Approximate values: calculated results with some random noise added.

In approximate HSE06 hybrid DFT, the maximum E$_{saddle}$ among steps that move the dopant associated with the beryllium–vacancy pair moving on the zinc sublattice in zincblende ZnTe (F-43m, #216, q = -2) is 1.1 eV.
The approximate HSE06 + spin-orbit coupling prediction for the conduction-band offset (second layer minus the first layer) of Si0.9375Sn0.0625/Si0.125Ge0.875 on Si0.5Ge0.5(001) is about 0.44 eV.
Density functional theory with approximate r2SCAN meta-GGA puts the E$_{seg}$ at the most stable site for Tl in the Ni matrix (T = 500 K) at about -1.6 eV.
The predicted shift in the Schottky barrier for electrons for Se for Si in plane 2 (site 2, with 2 Ge and 2 Si as neighbours) at a contact of amorphous Ti0.50(Si,Ge)0.50 on Si0.5Ge0.5, wide sample 7, using approximate r²SCAN (VASP, relaxed), is -0.29 eV.
With exchange and correlation described by approximate r2SCAN meta-GGA, the double acceptor level (−/2−) above E$_v$ for the beryllium–beryllium complex (Be$_{B}$–Be$_{B}$) in cubic BAs (F-43m, #216) is about -0.4 eV.
Approximate r²SCAN+rVV10 with HSE06 band edges | the 2D heterostructure In2Se3-oct/PtSe$_2$ | conduction-band offset (top layer minus the bottom layer) | -0.9 eV
For reference, the approximate r2SCAN meta-GGA E$_{seg}$ at the most stable site for Sr in the W matrix (T = 850 K) is about -2.97 eV.
What does approximate r²SCAN+rVV10 with HSE06 band edges give for the valence-band offset (film minus the substrate) of cubic RbHgF$_3$(100) on top of rhombohedral CuRhO$_2$(10-14)? -0.6 eV.
The approximate r2SCAN meta-GGA prediction for the energy change on moving the impurity from the main interface site to the Al site in the first atomic layer of AlAs of Si replacing Al or Ga at the interface of AlAs grown on GaAs(001) (1.56×10¹⁴/cm²) is 0.00 eV.
In this work, the impurity segregation energy (interface minus bulk Si$_{0.5}$Ge$_{0.5}$) for substitutional Sn on Ge or Si sites at the Si$_{0.5}$Ge$_{0.5}$/Si(001) interface (1.69×10¹⁴/cm²) (remark: the alloy is an ordered stand-in) at the approximate r2SCAN meta-GGA level is about -0.08 eV.
